Surrogate-model predictions

With surrogate HSE06, we obtain for a pair made of a substitutional tin impurity at the hafnium site and a substitutional tantalum impurity at the hafnium site in polar orthorhombic HfO₂ (space group Pca2₁) a pairing energy ((Sn_Hf-Ta_Hf)⁻⁶ formed from Sn_Hf⁻² + Ta_Hf⁻⁴, positive = bound) of -0.74 eV.
Calculations on Sn on Mg's site next to interstitial Li in MgO (space group Fm-3m) with surrogate HSE06 yield a pairing energy ((Sn_Mg-Liᵢ)⁰ formed from Sn_Mg⁻¹ + Liᵢ⁺¹, positive = bound) of 0.66 eV.
Calculations on a pair made of a substitutional chlorine impurity at the oxygen site and interstitial iron in hexagonal La₂O₃ with ML-estimated HSE06 yield a pairing energy ((Cl_O-Feᵢ)⁺² formed from Cl_O⁺¹ + Feᵢ⁺¹, positive = bound) of 0.03 eV.
With ML-predicted HSE06, we obtain for a pair made of a substitutional phosphorus impurity at the aluminum site and a substitutional zinc impurity at the aluminum site in wurtzite AlN (space group P6₃mc) a pairing energy ((P_Al-Zn_Al)⁻¹ formed from P_Al⁰ + Zn_Al⁻¹, positive = bound) of 0.28 eV.